Surrogate-model predictions

I4/mcm Ta2B(001) on Fm-3m NiO(100) | ML-r²SCAN+rVV10 (remark: this method failed a lab check: work of separation) | work of separation W_sep: 2.01 J m-2
P6/mmm ThNi2(10-10) on Pm-3m Pd3Sn(111) | ML-r²SCAN+rVV10 | work of separation W_sep: 3.19 J m-2
cubic BaSnO3(110) with a tetragonal TaRu(110) overlayer | ML-r²SCAN+rVV10 (remark: this method failed a lab check: work of separation) | work of separation W_sep: 3 J m-2
cubic ZrIr3(100) with a cubic NbO(100) overlayer | ML-r²SCAN+rVV10 | work of separation W_sep: 5.5 J m-2
B2 NdCd(100) with a tetragonal FeNi(100) overlayer | ML-r²SCAN+rVV10 | work of separation W_sep: 3.36 J m-2
cubic ScSb(100) with a cubic V3Sb(110) overlayer | ML-r²SCAN+rVV10 | work of separation W_sep: 2.62 J m-2
Im-3m V(111) on P63/mmc Mg(0001) | ML-r²SCAN+rVV10 | work of separation W_sep: 2.45 J m-2
P63/mmc Cr2AlC(0001) on Fm-3m Ni(111) | ML-r²SCAN+rVV10 | work of separation W_sep: 5.43 J m-2
Ir(001) on ZrN(001) (rock salt structure) | ML-r²SCAN+rVV10 (remark: this method has passed no lab check, and failed one on pairs that react) | work of separation W_sep: 4.05 J m-2
tetragonal TaP(001) with a fcc Cu(100) overlayer | ML-r²SCAN+rVV10 | work of separation W_sep: 4.11 J m-2
pyrite-type PtAs2(110) with a hexagonal TaB2(10-11) overlayer | ML-r²SCAN+rVV10 (remark: this method failed a lab check: work of separation) | work of separation W_sep: 2.16 J m-2
P21/m Ta2Se3(10-1) on I41md NbP(001) | ML-r²SCAN+rVV10 | work of separation W_sep: 2.47 J m-2
D019 Ti3Al(10-10) with a hexagonal Mo2GaC(0001) overlayer | ML-r²SCAN+rVV10 | work of separation W_sep: 4.92 J m-2
tetragonal MgSiAs2(101) with a pyrite-type PtAs2(100) overlayer | ML-r²SCAN+rVV10 | work of separation W_sep: 1.13 J m-2
antifluorite Rh2P(100) with a tetragonal TiH2(101) overlayer | ML-r²SCAN+rVV10 | work of separation W_sep: 4.29 J m-2
monoclinic Gd3BiO3(100) with an orthorhombic SrSnO3(001) overlayer | ML-r²SCAN+rVV10 | work of separation W_sep: 2.1 J m-2
cubic Ge(100) with a tetragonal BaNb7O9(001) overlayer | ML-r²SCAN+rVV10 (remark: this method failed a lab check: work of separation) | work of separation W_sep: 1.45 J m-2
Fm-3m Co(111) on P-4m2 AlInP2(001) [zincblende (100)] | ML-r²SCAN+rVV10 (remark: this method failed a lab check: work of separation) | work of separation W_sep: 1.81 J m-2
P-6m2 MoP(10-10) on Pm-3m LaPd3(111) | ML-r²SCAN+rVV10 | work of separation W_sep: 2.51 J m-2
Cr(110) on Ta3N5(110) (pseudobrookite structure) | ML-r²SCAN+rVV10 (remark: this method failed its lab check) | work of separation W_sep: 2.67 J m-2
tetragonal BaHfN2(001) with a tetragonal BaTiO3(100) overlayer | ML-r²SCAN+rVV10 | work of separation W_sep: 3.07 J m-2
orthorhombic Bi2TeO5(100) with a face-centered cubic Pt(110) overlayer | ML-r²SCAN+rVV10 (remark: this method failed a lab check: work of separation) | work of separation W_sep: 1.25 J m-2
tetragonal Zr9S2(101) with a rhombohedral NiS(02-21) overlayer | ML-r²SCAN+rVV10 | work of separation W_sep: 4.2 J m-2
P6/mmm MgB2(10-11) on P63/mmc BaNiO3(10-10) | ML-r²SCAN+rVV10 (remark: this method failed a lab check: work of separation) | work of separation W_sep: 1.7 J m-2
hexagonal Hf5Al3N(0001) with a cubic FeCo(110) overlayer | ML-r²SCAN+rVV10 | work of separation W_sep: 4.08 J m-2
Sr(001) on Al2O3(100) (β-gallia structure) | ML-r²SCAN+rVV10 (remark: this method failed a lab check: a work of adhesion's change between two substrates) | work of separation W_sep: 0.42 J m-2
trigonal La2O3(01-11) with a cubic FeCo(110) overlayer | ML-r²SCAN+rVV10 (remark: this method failed a lab check: work of separation) | work of separation W_sep: 1.41 J m-2
anti-ThCr2Si2-type Gd2BiO2(103) with a cubic YMg(110) overlayer | ML-r²SCAN+rVV10 | work of separation W_sep: 1.98 J m-2
orthorhombic Pd3Te2(110) with a trigonal Ti2O(0001) overlayer | ML-r²SCAN+rVV10 | work of separation W_sep: 4.16 J m-2
hexagonal LiO(0001) with a rhombohedral Ti8C5(0001) overlayer | ML-r²SCAN+rVV10 (remark: this method failed a lab check: work of separation) | work of separation W_sep: 10.87 J m-2
orthorhombic AlO2H(100) with a tetragonal Nb4N5(100) overlayer | ML-r²SCAN+rVV10 (remark: this method failed a lab check: work of separation) | work of separation W_sep: 1.08 J m-2
trigonal Ho2O2Se(01-11) with a cubic Cu3Au(100) overlayer | ML-r²SCAN+rVV10 (remark: this method failed a lab check: work of separation) | work of separation W_sep: 1.48 J m-2